Q: What does ML-r²SCAN give for a (100) slab of cubic InLiRb₂F₆ [No. 225]?
A: The ionization potential is 7.1 eV.

Q: What does ML-DD-RSH-CAM give for Mg on In's site in In2Si2S7 [C2/m] (remark: further charges may be stable)?
A: The transition level above valence band (0/-1) is 0.7 eV.